# Learned estimates of DFT results for real and hypothetical materials

Calculations on ScBr3 (space group Fddd) with ML-rev-vdW-DF2 yield an E_form of -1.75 eV per atom.

Calculations on zirconium in iridium at 500 K with ML-r2SCAN yield a grain-boundary segregation free energy ΔG_seg of -0.79 eV.

With ML-r2SCAN, we obtain for Ca8ClP5 (space group I-4, #82) a predicted energy gap of 1.95 eV.

With ML-r2SCAN, we obtain for ScTa2VC2 (space group P3m1) a predicted energy gap of 0.00 eV.

Calculations on the Fd-3m YRh2(110)/I-42d CdSnAs2(110) interface with ML-r2SCAN+rVV10 with HSE06 band edges (remark: this method failed a lab check) yield an n-type Schottky barrier height of -0.25 eV.

With ML-r2SCAN, we obtain for Ti21GeAs3N14 (space group Pmna) a Drude plasma energy ħΩ_p of 2.29 eV.

With ML-r2SCAN with HSE06 band edges, we obtain for a ScGe/H-terminated diamond(001) stack (remark: this method failed a lab check) an n-type Schottky barrier height of 4.52 eV.

Calculations on a neutral oxygen-site vacancy (VO) in Fe4Lu11O16 (space group P-1, #2) (oxygen-rich environment) with ML-r2SCAN yield a formation energy of 6.08 eV.

With ML-r2SCAN+rVV10 with HSE06 band edges, we obtain for R-3c AlF3(0001)/R-3m RbTmO2(10-14) (remark: 4f levels left out) a VBO (film − the substrate) of -5.79 eV.

With ML-HSE06, we obtain for Cu4MgO5 (space group C2/m, #12) a predicted energy gap of 2.92 eV.

With ML-r2SCAN with HSE06's shift, we obtain for amorphous Si72Ti21Ca7 oxynitride with 37% N (remark: a learned potential made the glass; this method failed a lab check) a predicted Tauc gap energy ET of 3.63 eV.

Calculations on Zr5Zn3InN5 (space group I4/mmm) with ML-r2SCAN yield a predicted energy gap of 0.00 eV.